Surrogate-model predictions

formula	functional	remark	work of separation [J m⁻²]
ScSe(100) on Ca3WO6(10-1)	ML-r²SCAN+rVV10	this method failed a lab check: work of separation	1.46
P-3m1 NiTe2(0001) on P-31c Ti3O(0001)	ML-r²SCAN+rVV10	-	2.75
LaSb(100) on Zn2V2O7(021)	ML-r²SCAN+rVV10	this method failed a lab check: work of separation	1.03
Cmce LaOS(110) on P63/mmc MoTe2(0001)	ML-r²SCAN+rVV10	-	0.42
WC(10-10) on TaSe3(001)	ML-r²SCAN+rVV10	-	1.13
P63/mmc MnAs(10-11) on P-6m2 ZrTe(11-20)	ML-r²SCAN+rVV10	-	1.93
P42/mnm IrO2(100) on P42/mnm TiO2(110)	ML-r²SCAN+rVV10	this method failed a lab check: work of separation	0.67
TaB2(0001) on MgB9N(10-11)	ML-r²SCAN+rVV10	this method failed a lab check: work of separation	4.36
P-62m Yb3Si5(10-11) on Fm-3m NbN(100)	ML-r²SCAN+rVV10	-	1.35
YbHg(100) on KTaO3(100)	ML-r²SCAN+rVV10	this method failed a lab check: work of separation	0.95
Ga(010)/CaZrO3(001)	ML-r²SCAN+rVV10	this method failed a lab check: a work of adhesion's change between two substrates	1
MgPd(110) on CuInS2(110)	ML-r²SCAN+rVV10	this method failed a lab check: work of separation	1.44